Approximate values: calculated results with some random noise added.

Based on approximate r2SCAN, the transition level above valence band (+3/+2) for a N–Al defect pair (N_{O}–Al_{Zr}) in monoclinic zirconium dioxide is estimated at 1.39 eV.
When a vacancy–Sr defect pair (Vac_{O}–Sr_{Hf}) in ordered Hf0.5Zr0.5O2 (Pc, an ordered alloy) is treated with approximate PBE0, the binding energy (positive if they attract) (Sr_Hf(-2) + v_O(0) → Sr_Hf–v_O(-2)) is 0.4 eV.
The approximate r2SCAN value of the energy relative to the main interface site (in place of Ge, in the second atomic layer of Ge) for a substitutional Pb impurity (Ge or Si site) at the Ge-on-Si(111) interface (1.95×10¹⁴ per cm²) is about 0.12 eV.
We consider vacancy-assisted diffusion of substitutional Zr on Ni sites in fluorite-type nickel disilicide (remark: In r2SCAN the search met a form with two or more host atoms on other elements' sites, 2.4 eV under the path's top; The r2SCAN search in 96 sites also met a path whose top is at only about 3.2 eV), for which the approximate r2SCAN migration barrier (at least along [0 1 1]) is 3.8 eV.
Q: What is the approximate HSE06 binding energy (positive if they attract) (Fermi level at mid-gap) for a Na–Na defect pair (Na_{Sn}–Na_{Sn}) in alpha-stannous oxide? A: 0.14 eV.
The approximate r2SCAN+rVV10 with HSE06 band edges number for the electron barrier from the lower sheet into the upper of the 2D heterostructure PbO/CH is about -0.90 eV.
Applied to Mo_{i} migration in corundum aluminum oxide (charge state +2, unpaired electrons: 2) (remark: 1 of the search's elastic bands or relaxations gave no result, which could hide a lower path), approximate HSE06 gives the migration barrier (along [0 0 1]) as 3.25 eV.
We report the approximate r2SCAN+rVV10 with HSE06 band edges hole barrier for the RuAl(110)/1L MoSe2 junction (remark: this method failed a lab check: a barrier's change between two contacts, against spectra) as 0.87 eV.
The approximate HSE06+SOC data give the hole barrier from the first layer into the second for the junction between Al0.8125Ga0.1875As0.4375Sb0.5625 and AlSb0.375As0.625, coherently strained to (001)-oriented InP as about 0.44 eV.
Checked the approximate HSE06 partition energy (inside Si0.5Ge0.5 less inside Si) for an interfacial Ga_Ge or Ga_Si defect in the Si0.5Ge0.5/Si(001) heterostructure (1.69×10¹⁴ per cm²) (remark: the alloy is an ordered stand-in) and got about -0.37 eV.
Using approximate HSE06, we find that the binding energy (positive if they attract) (between neutral defects) for an As-vacancy complex (Vac_{Ge}–As_{Ge}) in diamond-cubic germanium is 1.9 eV.
Method: approximate HSE06; property: transition level above valence band (-1/-2); structure: a vacancy–B defect pair (Vac_{Ga}–B_{Ga}) in zinc-blende gallium(III) arsenide (F-43m) (remark: B_Ga–v_Ga can rearrange into a lower defect); value: 0.24 eV.
With exchange and correlation described by approximate HSE06, the transition level below conduction band (+2/+1) for a N–F defect pair (N_{O}–F_{O}) in rhombohedral perovskite LAO (remark: the host may rearrange around F_O–N_O(+2)) is about 4.41 eV.
Note on an O–Ge defect pair (O_{i}–Ge_{Y}) in cubic yttria (remark: the host may rearrange around Ge_Y–O_i(+3)): transition level above valence band (+3/+2) with approximate PBE0 is about 1.0 eV.
For the 2D heterostructure GeS/PtSTe, the electron barrier from the lower sheet into the upper expected from approximate r2SCAN+rVV10 with HSE06 band edges is 0.84 eV.
For Ga migration by the vacancy mechanism in Ge (Fd-3m, diamond-cubic, on Ge's site, paired with a vacancy of Ge, charge -2, unpaired electrons: 1) (remark: The final single points moved r2SCAN's barrier by -0.14 eV, so it depends on the k-points, or on which electronic state a run finds; At the lowest form or the saddle a carrier is only weakly bound, and spreads over much of the supercell; The program warned of excitonic_instability at the lowest form or on the highest hop, so an electronic state may not be the lowest), the migration barrier (in all three dimensions) expected from approximate HSE06 is about 0.90 eV.
According to approximate r2SCAN with HSE06 band edges, the electron barrier for HfMo2 on AlGaAs2(110) (remark: this method failed its lab check) equals about 1.01 eV.
Turning to Li on Zn's site next to W on In's site in InGaZnO4 (P2/m, an ordered alloy), the approximate HSE06 binding energy (positive if they attract) (between neutral defects) amounts to about 2.32 eV.
